CaLuAgS3 (Cmcm)
functional: ML-r2SCAN+rVV10
G: 25.0 GPa

GeK4O6Pb3 (R3)
functional: ML-r2SCAN+rVV10
G: 15.7 GPa

GaIn31O48 (R3)
functional: ML-r2SCAN meta-GGA
G: 68 GPa

Mg2PtCu8 (P4/mmm)
functional: ML-r2SCAN meta-GGA
G: 45.5 GPa

Ba6O5 (P4/mmm)
functional: ML-r2SCAN meta-GGA
G: 31.0 GPa

Mo4Na5O16Sc (P-1)
functional: ML-r2SCAN meta-GGA
G: 21.3 GPa

AgBa5Zn4 (P6_3/m)
functional: ML-r2SCAN meta-GGA
G: 8.8 GPa

B7In14La11S11Se12 (P4/mmm)
functional: ML-r2SCAN meta-GGA
G: 24.5 GPa

BeHgTe2 (P-4m2)
functional: ML-DFT (PBEsol)
G: 22.6 GPa

Ti6CuS2 (P-62m)
functional: ML-r2SCAN meta-GGA
G: 81 GPa

Sc3PdSb7 (Pnma)
functional: ML-r2SCAN meta-GGA
G: 35.4 GPa

AsSiV6 (Pm-3)
functional: ML-r2SCAN meta-GGA
G: 100 GPa